Machine-learning estimates for real and hypothetical materials (not first-principles results).

formula	symmetry	system	functional	remark	result
InAgMo2O8	C2/m, monoclinic	-	ML-DFT (r2SCAN)	without LO-TO splitting	highest phonon wavenumber at q = 0 (without LO–TO splitting) 953 cm⁻¹
Ta2FeNiSb2O12	C2, monoclinic	-	ML-r2SCAN+U	-	shear modulus 83 GPa
SnO2-terminated BaSnO3(001) covered by Fe(110)	-	-	ML-r2SCAN+rVV10	this method failed a lab check	reversible work per unit area to separate the interface into two free surfaces 2.3 J m-2
Li2Ba3Zr(PO4)4	P3, trigonal	-	ML-DFT (r2SCAN)	-	K_0 60 GPa
Ag4CdP12	Pbcn, orthorhombic	Rh on the Cd site (Rh_Cd), at the defect's most favorable μ limit	ML-r2SCAN with HSE06 band edges	further charges may be stable	formation energy for E_F in the middle of the band gap 1.5 eV
GaIn2O4	Pna21, orthorhombic	-	ML-r2SCANh	without LO-TO splitting	highest phonon wavenumber at q = 0 (without LO–TO splitting) 694 cm⁻¹
NiOs7Pd2	C2/m, monoclinic	-	ML-DFT (r2SCAN)	-	formation energy 0.1 eV per atom
V2Ir3Ga	P4/mmm, tetragonal	-	ML-DFT (r2SCAN)	-	intrinsic resistivity at 300 K 20 uOhm cm
YMo3B7	P-1	-	ML-DFT (r2SCAN)	-	estimated band gap E_g 0.0 eV
Ho2O2(SeO4)	C2/c, monoclinic	-	ML-DFT (r2SCAN)	-	average electron effective mass 0.6 mₑ
BaBeZnWO6	P1, triclinic	-	ML-DFT (r2SCAN)	-	effective hole mass 4 mₑ
lithium aluminate	R-3m, rhombohedral	T = 300 K	ML-DFT (r2SCAN)	-	isotopically pure lattice thermal conductivity 25 W m-1 K-1